Estimates, from a fitted model

# ML-estimated linear thermal expansion coefficient [10⁻⁶/K]; ML-estimated bulk modulus [GPa]; ML-estimated highest optical phonon frequency [cm^-1]
SrInPt7, 10 183 210
Cs<sub>2</sub>Cu<sub>3</sub>Si<sub>5</sub>O<sub>14</sub>, 10 46.6 1100
Pb<sub>0.92</sub>Si<sub>0.08</sub>, 26 40.1 150
C<sub>0.98</sub>B<sub>0.02</sub> (Fd-3m), 1.3 424 1400
Lu<sub>3</sub>Mn<sub>3</sub>Ir<sub>3</sub>O<sub>10</sub>, 7.5 153 610
FeNi<sub>2</sub>BS<sub>5</sub>, 13 78 670
CsNaBr<sub>2</sub>, 43 15.9 140
Fe<sub>2</sub>N<sub>0.658</sub>Ca<sub>0.1572</sub>C<sub>0.1048</sub>, 15 173 730
Ca<sub>4</sub>LuB<sub>3</sub>O<sub>10</sub>, 7.0 105 1300
Ti<sub>3</sub>Si<sub>0.4</sub>Ge<sub>0.6</sub>C<sub>2</sub>, 9 174 680
Ca<sub>2</sub>MgSi<sub>2</sub>S<sub>7</sub>, 12 49.0 580
CaSi<sub>12</sub>, 7.0 86 490
VC<sub>0.792</sub>Ge<sub>0.088</sub>, 8 240 770
RbLa<sub>3</sub>H<sub>10</sub>, 17 38.3 1400
Na0.94V0.16Ni0.84O2, 15 99 690
SiAu<sub>4</sub>C<sub>4</sub>, 14 72 1500
Pt0.6Rh0.4, 9 272 210
Cs<sub>2</sub>ZnSe<sub>10</sub>, 26 15.1 270
Cu2Ru2O7, 7.3 173 680
AgAl(SiO<sub>3</sub>)<sub>2</sub> (C2/c), 6.1 135 1100
Ni<sub>2</sub>SnO<sub>3</sub>, 12 99 610
ZrN<sub>0.2805</sub>O<sub>0.6545</sub> (Fm-3m), 9 207 510
Sc<sub>3</sub>GaO<sub>6</sub>, 9 189 710
Na<sub>0.99</sub>Co<sub>0.64</sub>Ni<sub>0.36</sub>Sn<sub>2</sub>, 21 59 280
Mg<sub>2</sub>H<sub>6</sub>Ru, 22 71 2000
TaSi<sub>0.588</sub>C<sub>0.392</sub>, 7.7 250 650
Co<sub>0.82</sub>Zn<sub>0.18</sub>O, 13 174 530
PSn<sub>2</sub>S<sub>3</sub>, 14 25.5 450
Zn<sub>2</sub>Ga<sub>0.1224</sub>B<sub>0.0816</sub>N<sub>0.636</sub>, 15 96 650
La<sub>2</sub>SnSe (P6<sub>3</sub>/mmc), 12 60 160
RbSrI3, 37 13.5 140
Si<sub>2</sub>Rh<sub>3</sub>, 11 217 420